All results below come from a machine-learned surrogate that estimates what the named method would give; none is a calculation or measurement. Some random noise has been added.

The ML-HSE06 value of the binding energy (neutral pair from neutral constituents, positive means attraction) for a Br–Au defect pair (Br$_\text{O}$–Au$_\text{i}$) in cubic In$_{2}$O$_{3}$ is 0.69 eV.
Property: bulk-to-interface segregation energy; system: a single carbon atom replacing Ge at the Ge(110) face beneath a layer of PdH (remark: an idealized interface); ML-r²SCAN value: -0.56 eV.
Question: For the Ag_i defect sitting between the Zr5Ge3 film and the Ge(110) surface (remark: an idealized interface), what is the segregation energy (dopant energy at the best interface site minus that inside the semiconductor) in ML-r²SCAN? Answer: -2.4 eV.
When the C_Mo substitutional defect immediately neighbouring gallium substituting for Mo in monolayer MoSe2 (remark: all defects neutral) is treated with ML-HSE06, the pair binding energy is 1.1 eV.
Property: binding energy E_b (neutral pair from neutral constituents, energy cost of separating the pair); system: Bi on In's site next to interstitial Ag in bixbyite In2O3 (Ia-3); ML-HSE06 value: 0.4 eV.
At the ML-HSE06 level, the cluster binding energy (isolated neutral vacancy and dopants minus the neutral cluster) for a vacancy whose nearest neighbours include three Si and one Zn in Ge is 1.4 eV.
Checked the ML-HSE06 binding energy Eb for neutral pair from neutral constituents (positive if bound) for an arsenic-on-oxygen substitution complexed with an antimony-on-oxygen substitution (AsO–SbO) in C-type Sc2O3 and got 1.23 eV.
System: a single ruthenium interstitial at the a-Si0.7Ge0.3O2/Si(001) interface (remark: an idealized interface; a learned potential made the glass); functional: ML-r²SCAN; solute segregation energy (energy with the dopant at its preferred interface site less that with it in the semiconductor): -0.8 eV.
In this work, the binding energy (positive if they attract) (between neutral defects) for a defect pair of a manganese interstitial defect and a niobium interstitial defect in ceria (cerium(IV) oxide) (Fm-3m) at the ML-HSE06 level is 0.73 eV.
System: phosphorus occupying one S site paired with one arsenic atom in place of a host W atom at nearest-neighbour distance in monolayer WS2; functional: ML-HSE06; neutral binding energy (referenced to the two isolated neutral defects, positive if pairing is favoured): about 1.0 eV.
The relaxed work of separation (cost per unit area of detaching the film, with the impurity on the more favourable face) that ML-r²SCAN assigns to RuAl(110) in contact with ReB2(10-10) across an interface containing carbon impurities at 6.5e14 cm⁻² (remark: not checked against measurements) is about 3.3 J/m2.
The predicted interstitial detachment energy (cost of moving the added interstitial far from the cluster, all species neutral) for titanium at an interstitial site bound to a monovacancy with two As substituted in its first shell in diamond-cubic Ge (Fd-3m), using ML-HSE06, is 3.01 eV.
In this work, the minimum segregation energy (interface minus semiconductor interior, at the most favourable site) for a substitutional beryllium atom sitting between the CaAl2 film and the Si(001) surface (remark: an idealized interface) at the ML-r²SCAN level is about -1.4 eV.
Within ML-r²SCAN, the relaxed work of separation (impurity left on the energetically preferred surface) for an interface holding fluorine at a dose of 1.2e15 cm^-2 between K(110) and TiAl-terminated Ti3AlC(001) (remark: not checked against measurements) comes to 0.06 J/m2.
For the defect in Si (silicon) made by adding the Ru_i defect to a vacancy with two C on neighbouring lattice sites, we find the ML-HSE06 interstitial detachment energy (cost of moving the added interstitial far from the cluster, all species neutral) to be about 3.61 eV.
For the interfacial work of separation for the Nb(110)/HfN(110) stack with oxygen at 0.86 monolayer coverage between the layers (remark: this method has passed no lab check, and failed one on pairs that react), the ML-r2SCAN+rVV10 value is 2.66 J/m2.
